Machine-learning estimates, not calculations

{"compound": "YB2(10-10)/InTe(100)", "method": "estimated r²SCAN+rVV10", "W_sep [J/m^2]": 1.8}
{"compound": "Ag3Sn(001)/Pt2Ge3(100)", "method": "estimated r²SCAN+rVV10", "W_sep [J/m^2]": 2}
{"compound": "MoSi2(101)/Se(10-10)", "method": "estimated r²SCAN+rVV10", "remark": "this method failed a lab check: work of separation", "W_sep [J/m^2]": 1.8}
{"compound": "NiS(02-21)/Zr5Al3C(10-10)", "method": "estimated r²SCAN+rVV10", "W_sep [J/m^2]": 3.3}